CsTbAlCuTe4 (R-3m) was studied in ML-r2SCANh (remark: without LO-TO splitting), where its highest zone-center phonon equals 315 cm⁻¹.

Within ML-r2SCAN, CaMg2Al2InAs5 (P2) (remark: without LO-TO splitting) is found to have a highest zone-center phonon of 365 cm⁻¹.

Within ML-r2SCAN+rVV10, Cs5GeP3 (Pnma) (remark: without LO-TO splitting) is found to have a highest zone-center phonon of 393 cm⁻¹.

Within ML-r2SCAN, KSb(PO4)2 (R-3) (remark: without LO-TO splitting) is found to have a highest zone-center phonon of 1236 cm⁻¹.

MnCd12As23 (P1) was studied in ML-r2SCAN (remark: without LO-TO splitting), where its highest zone-center phonon equals 266 cm⁻¹.

Within ML-r2SCAN+U, Sb12FeO20 (I222) (remark: without LO-TO splitting) is found to have a highest zone-center phonon of 743 cm⁻¹.

Sr2PdO3 (Immm) was studied in ML-r2SCAN (remark: without LO-TO splitting), where its highest zone-center phonon equals 571 cm⁻¹.

Within ML-r2SCAN, TlNiIO6 (Amm2) (remark: without LO-TO splitting) is found to have a highest zone-center phonon of 735 cm⁻¹.

Within ML-r2SCAN, CaAlSi5O2N7 (P1) (remark: without LO-TO splitting) is found to have a highest zone-center phonon of 1114 cm⁻¹.

Within ML-r2SCAN+rVV10, IrIn(HfN)6·4H2O (Cmcm) (remark: without LO-TO splitting) is found to have a highest zone-center phonon of 3037 cm⁻¹.

Within ML-r2SCAN+U, CaLaFeGeO6 (Pc) (remark: without LO-TO splitting) is found to have a highest zone-center phonon of 730 cm⁻¹.

Cs2U3RuO12 (Amm2) was studied in ML-r2SCAN (remark: without LO-TO splitting), where its highest zone-center phonon equals 818 cm⁻¹.